Estimates, from a fitted model

Actually the ML-estimated formation enthalpy of the rubidium gallium oxide RbGaO2 is -2.19 eV/atom.